Surrogate-model predictions

Calculations on the MoP(10-11)/SiO2(100) [I-42d] interface with ML-estimated r²SCAN+rVV10 (remark: this method failed a lab check: work of separation) yield an interfacial work of separation of 2.08 J/m².
With ML-estimated r²SCAN+rVV10, we obtain for the Ir3Ge7(110)/Ag(111) interface an interfacial work of separation of 1.91 J/m².
With ML-estimated r²SCAN+rVV10, we obtain for the NiAl(110)/Si2CN4(100) interface (remark: this method failed a lab check: work of separation) an interfacial work of separation of 1.27 J/m².
Calculations on the CoPt(101)/BeO(10-10) interface with ML-estimated r²SCAN+rVV10 (remark: this method failed a lab check: work of separation) yield an interfacial work of separation of 1.59 J/m².
Calculations on Y2SiO5(001) (X2 oxyorthosilicate type) covered by Nb(110) with ML-estimated r²SCAN+rVV10 (remark: this method failed a lab check: a work of adhesion's change between two substrates) yield an interfacial work of separation of 1.41 J/m².
With ML-estimated r²SCAN+rVV10, we obtain for the As(0001)/TaB(010) interface an interfacial work of separation of 2.91 J/m².
With ML-estimated r²SCAN+rVV10, we obtain for the PdCoO2(01-15)/ThNi2(10-10) interface an interfacial work of separation of 3.72 J/m².
Calculations on the Ag(110)/CdGeAs2(101) interface with ML-estimated r²SCAN+rVV10 (remark: this method failed a lab check: work of separation) yield an interfacial work of separation of 1.17 J/m².
With ML-estimated r²SCAN+rVV10, we obtain for the HfIr3(110)/Pd2B(101) interface an interfacial work of separation of 4.64 J/m².
With ML-estimated r²SCAN+rVV10, we obtain for the V3B2(100)/YGe3(001) interface an interfacial work of separation of 3.22 J/m².
Calculations on Fm-3m Ag(111) on P4/nmm LaOBr(001) with ML-estimated r²SCAN+rVV10 (remark: this method failed a lab check: work of separation) yield an interfacial work of separation of 0.38 J/m².
Calculations on Cmc21 MoP2(010) on Pmc21 AlGaN2(010) [wurtzite (10-10)] with ML-estimated r²SCAN+rVV10 (remark: this method failed a lab check: work of separation) yield an interfacial work of separation of 2.17 J/m².